compound & space group & case & theory & remark & result \\
\hline
tetragonal Ba$_{7}$PbBi$_{2}$Se$_{2}$(001) slab & I4/mmm & - & ML-r²SCAN+rVV10 & - & workfunction 2.50 eV \\
orthorhombic Ti$_{5}$Rh$_{4}$Pd & Pmmm & - & ML-r2SCAN meta-GGA & - & plasma energy ħω_p 4.32 eV \\
monoclinic Ba$_{2}$Sc$_{2}$O$_{5}$(13-2) slab & C2/c & - & ML-r2SCAN meta-GGA & - & ionization potential 4.37 eV \\
rock-salt NdN (100)/wurtz-stannite Cu$_{2}$CdSiS$_{4}$ (110) junction & - & - & ML-r²SCAN+rVV10 & this method failed a lab check & interface separation energy 0.81 J/m² \\
tetragonal BaCa$_{3}$Te$_{4}$ & P4/mmm & - & ML-r²SCAN+rVV10 & - & effective mass (holes) 0.61 m0 \\
tetragonal Co$_{3}$GaAl$_{2}$ & P4/mmm & Co$_\text{i}$ migration, path: the easiest & ML-r²SCAN on a learned potential's paths & - & activation energy for migration 0.35 eV \\
orthorhombic perovskite SmGaO$_{3}$ & - & - & ML-r²SCAN+U and HSE06 & - & static k value 19.0 \\
orthorhombic Na$_{3}$WN$_{3}$ & Cmcm & - & ML-r2SCAN meta-GGA & - & rigidity modulus 35.5 GPa \\
Ge0.90625Sn0.09375/Si on Si(001) & - & - & ML-HSE06+SOC & this method failed a lab check & band offset CBM(second layer) − CBM(first layer) -0.31 eV \\
tetragonal Mg$_{5}$Zr$_{25}$Zn$_{12}$O$_{8}$ & P4/mmm & - & ML-r2SCAN meta-GGA & - & E$_{f}$ -1.10 eV/atom \\
In$_{0.8125}$Ga$_{0.1875}$As/CdS$_{0.5625}$Se$_{0.4375}$ heterojunction, (001) orientation, at the in-plane lattice constant of AlP & - & - & ML-HSE06+SOC & this method failed a lab check & band offset CBM(second layer) − CBM(first layer) -0.08 eV \\
B3 BeTe & - & point defect V$_\text{Te}$ & ML-r²SCAN with HSE06 band edges & further charges may be stable & (0/+1) thermodynamic transition level above the valence band edge 1.41 eV \\